# Predictions of a model fitted to DFT for known or invented materials (not calculations)

Q: What does ML-r2SCAN give for As₃Pd₂Pt₄ [#115]?
A: The plasma frequency ωp is 3.8 eV.

Task: estimate the ML-r2SCAN result for the (100) surface of LaRhAgSn2 [P21/m].
Answer: WF 4.1 eV

Q: What does ML-r2SCAN give for Br₃Er₂F₂N₃O₅Y₆ [#156]?
A: The hole eff. mass is 2.3 m_e.

Q: What does ML-r2SCAN give for the crystalline TaScC₂/a-HfO₂ interface, with 2 O/nm² at the interface (remark: a learned potential made the glass)?
A: The rigid work of separation is 3.8 J/m².

Task: estimate the ML-DD-RSH-CAM result for Sn replacing Ga (SnGa) in ordered In₁.₇₅Ga₀.₂₅O₃ [#15] (remark: further charges may be stable).
Answer: (+/0) defect level above the top of the valence band 3.7 eV

Q: What does ML-r2SCAN with HSE06 band edges give for O vacancy in ZnWO4 [I41/a] (remark: further charges may be stable)?
A: The (+/0) defect level above the top of the valence band is 3.5 eV.

Q: What does ML-r2SCAN give for a (110)-oriented surface of GdPt₄Si₄ [#137]?
A: The surface energy σ is 1.3 J/m².

Task: estimate the ML-r2SCAN result for Co₃MgZn₄ [#229].
Answer: elastic shear modulus 59 GPa

Task: estimate the ML-r2SCAN result for Al₂As₅CuSn₂ [#1].
Answer: ion-clamped dielectric constant (r²SCAN) 13

Q: What does ML-PBEsol give for a (001)-oriented surface of CLuMn [#131]?
A: The WF is 3.0 eV.

Task: estimate the ML-r2SCAN+U result for Ac₄Cu₃O₁₂W [#167].
Answer: estimated energy band gap 1.7 eV

Q: What does ML-r2SCAN give for O₄SrW [#13]?
A: The elastic shear modulus is 39 GPa.

Q: What does ML-HSE06 give for Br₂Cl₄SeTl₂ [#139]?
A: The estimated energy band gap is 2.7 eV.

Task: estimate the ML-r2SCAN result for Ag₂Ge₃Se₆Sn₆Tl [#2].
Answer: elastic shear modulus 15 GPa

Task: estimate the ML-r2SCAN result for a (001)-oriented surface of Au₁₀Pd₂Sr [#69].
Answer: WF 4.7 eV

Q: What does ML-r2SCAN+rVV10 with HSE06 band edges give for the monolayer phosphorene/ZrN (100) interface (remark: this method failed a lab check)?
A: The n-type SBH is 0.1 eV.

Task: estimate the ML-PBEsol result for the (001) surface of Hf2PtN2 [I4/mmm].
Answer: WF 4.3 eV

Q: What does ML-r2SCAN+rVV10 give for Na (110) on top of YF₃ (111) (remark: this method failed a lab check)?
A: The work of separation W_sep is 0.5 J/m².

Task: estimate the ML-r2SCAN with HSE06 band edges result for the Y₃Au₂/AlN (10-10) interface (remark: this method failed a lab check).
Answer: n-type SBH 2.6 eV

Task: estimate the ML-r2SCAN+rVV10 result for RbGa2Al5O2N6 [Cmc21].
Answer: average electron effective mass 0.4 m_e

Task: estimate the ML model of a learned potential result for As₀.₅₄Se₀.₂₅Te₀.₁₃Ga₀.₀₈ glass.
Answer: dens. 4.7 g/cc

Task: estimate the ML-r2SCAN+rVV10 result for WMn2Fe2Ge [Amm2].
Answer: elastic shear modulus 84 GPa

Task: estimate the ML-HSE06 result for a (100)-oriented surface of OSe₂Zr [#11] (from the bulk band edges).
Answer: VBM depth below vacuum 5.6 eV

Task: estimate the ML-r2SCAN result for C₂RhTa₄ [#63].
Answer: bulk modulus 274 GPa

Q: What does ML-HSEsol give for Lu2S3 [Ia-3]?
A: The total (electronic + ionic) dielectric constant is 12.

Task: estimate the ML-r2SCAN with HSE06's shift result for TiHfOx glass (Ti:Hf = 76:24) (remark: a learned potential made the glass; this method failed a lab check).
Answer: estimated optical band gap (Tauc) 4.1 eV

Task: estimate the ML-r2SCAN+rVV10 with HSE06 band edges result for Fm-3m Cu(100) on Pnma Ca3SiO(001) (remark: this method failed a lab check).
Answer: n-type SBH 0.8 eV

Task: estimate the ML-r2SCAN result for AlN₅Si₃ [#173].
Answer: bulk modulus 208 GPa

Q: What does ML-r2SCAN give for K3GdF6 [C2/m]?
A: The average electron effective mass is 0.6 m_e.

Q: What does ML-r2SCAN with HSE06 band edges give for interstitial Y in YBi3O6 [R-3] (in the growth that favours it most) (remark: further charges may be stable)?
A: The midgap formation energy is 2.4 eV.

Task: estimate the ML-r2SCAN result for InNi₂Sr₂ [#15].
Answer: plasma frequency ωp 2.4 eV

Task: estimate the ML-r2SCAN result for MnRu₄V₅ [#123].
Answer: estimated energy band gap 0.0 eV